Estimates for ideal, clean interfaces

formula, theory, remark, result
orthorhombic Pt₂Ge₃ (100)/tetragonal Ba₂ZrO₄ (110) interface, estimated r²SCAN+rVV10, this method failed a lab check: work of separation, ideal work of separation (W_sep) 1.24 J/m2
L12 VRh₃ (110)/cubic TiN (100) interface, estimated r²SCAN+rVV10, -, ideal work of separation (W_sep) 2.87 J/m2
cubic SrMg (110)/L12 Ni₃Si (111) interface, estimated r²SCAN+rVV10, -, ideal work of separation (W_sep) 2.37 J/m2
B2 YbIn (100)/cubic Fe (100) interface, estimated r²SCAN+rVV10, -, ideal work of separation (W_sep) 2.39 J/m2
P-43n Ag3PO4(110) on P-4m2 InGaAs2(100) [zincblende (110)], estimated r²SCAN+rVV10, -, ideal work of separation (W_sep) 1.09 J/m2
cubic CdSe (110)/t-ZrO₂ (100) interface, estimated r²SCAN+rVV10, -, ideal work of separation (W_sep) 0.71 J/m2
cubic Ir (110)/B35 CoSn (202̄1) interface, estimated r²SCAN+rVV10, -, ideal work of separation (W_sep) 3.86 J/m2
3C-Ag (110)/orthorhombic RuGa₂ (010) interface, estimated r²SCAN+rVV10, this method failed a lab check: work of separation, ideal work of separation (W_sep) 2.72 J/m2
B2 PrHg (110)/cubic InSb (110) interface, estimated r²SCAN+rVV10, this method failed a lab check: work of separation, ideal work of separation (W_sep) 1.42 J/m2
hexagonal Tb (101̄0)/rhombohedral Ti₅Al₂C₃ (0001) interface, estimated r²SCAN+rVV10, -, ideal work of separation (W_sep) 2.8 J/m2
tetragonal CuInSe₂ (101)/orthorhombic AlO₂H (100) interface, estimated r²SCAN+rVV10, -, ideal work of separation (W_sep) 0.24 J/m2
β-Co (110)/cubic BaNbO₃ (110) interface, estimated r²SCAN+rVV10, -, ideal work of separation (W_sep) 1.96 J/m2
Rh (111) on top of shcherbinaite-type V₂O₅ (001), estimated r²SCAN+rVV10, this method failed a lab check: a work of adhesion's change between two substrates, separation work 1 J/m2
MoSi2-type OsAl₂ (001)/ε-GaSe (0001) interface, estimated r²SCAN+rVV10, -, ideal work of separation (W_sep) 0.65 J/m2
P-1 HfZrO4(001) [baddeleyite (001)] on Cmcm MgTi2O5(110), estimated r²SCAN+rVV10, -, ideal work of separation (W_sep) 1.46 J/m2
P63/mmc Ti(0001) on Pm-3m ThRh3(111), estimated r²SCAN+rVV10, -, ideal work of separation (W_sep) 4.98 J/m2
cubic LaB₆ (111)/CsCl-type YAg (111) interface, estimated r²SCAN+rVV10, -, ideal work of separation (W_sep) 1.59 J/m2
cubic Pd₃Sn (100)/D03 Fe₃Si (100) interface, estimated r²SCAN+rVV10, -, ideal work of separation (W_sep) 4.78 J/m2
cubic AuZn (111)/body-centered cubic Nb (110) interface, estimated r²SCAN+rVV10, -, ideal work of separation (W_sep) 3.42 J/m2
tetragonal TiAl₃ (001)/tetragonal LaCuOS (001) interface, estimated r²SCAN+rVV10, this method failed a lab check: work of separation, ideal work of separation (W_sep) 2.96 J/m2
monoclinic Ta₂Te₃ (201̄)/L12 Ni₃Si (100) interface, estimated r²SCAN+rVV10, -, ideal work of separation (W_sep) 1.75 J/m2
tetragonal NbRu (111)/face-centered cubic Au (111) interface, estimated r²SCAN+rVV10, -, ideal work of separation (W_sep) 3.47 J/m2
Fd-3m PrMg2(111) on Fd-3m LuRh2(111), estimated r²SCAN+rVV10, -, ideal work of separation (W_sep) 3.47 J/m2
tetragonal CoPt (101)/hexagonal PtSb (101̄0) interface, estimated r²SCAN+rVV10, -, ideal work of separation (W_sep) 1.94 J/m2
cubic ScAl₃ (110)/hexagonal TaB₂ (0001) interface, estimated r²SCAN+rVV10, -, ideal work of separation (W_sep) 3.59 J/m2
orthorhombic LaOS (201)/monoclinic SrBiO₃ (101̄) interface, estimated r²SCAN+rVV10, -, ideal work of separation (W_sep) 1.15 J/m2
face-centered cubic Pd (110)/body-centered cubic Nb (100) interface, estimated r²SCAN+rVV10, -, ideal work of separation (W_sep) 4.91 J/m2
Re (0001) on top of Sn-terminated orthorhombic perovskite-type SrSnO₃ (010), estimated r²SCAN+rVV10, this method failed a lab check: a work of adhesion's change between two substrates, separation work 2.36 J/m2
orthorhombic Ca₃GeO (110)/trigonal Er₂O₂Se (0001) interface, estimated r²SCAN+rVV10, -, ideal work of separation (W_sep) 1.37 J/m2
CuAu (101) on top of anti-CdI2-type Nb₂C (011̄2), estimated r²SCAN+rVV10, "this method has passed no lab check, and failed one on pairs that react", separation work 3.07 J/m2
P6/mmm TaB2(10-11) on Im-3m V(100), estimated r²SCAN+rVV10, -, ideal work of separation (W_sep) 4.48 J/m2
trigonal TiTe₂ (0001)/cubic ZnAl₂O₄ (111) interface, estimated r²SCAN+rVV10, this method failed a lab check: work of separation, ideal work of separation (W_sep) 0.81 J/m2